Surrogate-model predictions

| formula | theory | remark | work of separation [J/m^2] |
|---|---|---|---|
| P63/mmc Ti(10-11) on Cmcm ScGe(111) | estimated r²SCAN+rVV10 | - | 2.95 |
| tetragonal ZnF₂ (101)/orthorhombic PdF₄ (100) stack | estimated r²SCAN+rVV10 | - | 1.21 |
| Fm-3m Ag(100) on C2/m CuNbO3(110) | estimated r²SCAN+rVV10 | this method failed a lab check: work of separation | 0.97 |
| tetragonal GeO₂ (100)/tetragonal SrS₂ (112) stack | estimated r²SCAN+rVV10 | - | 0.82 |